Machine-learning estimates, not calculations

AlInAs2(100) [P-4m2] [zincblende (110)]/SrO2(001) [I4/mmm] interface / ML-predicted r2SCAN+rVV10 / work of separation per unit area 1.37 J m⁻²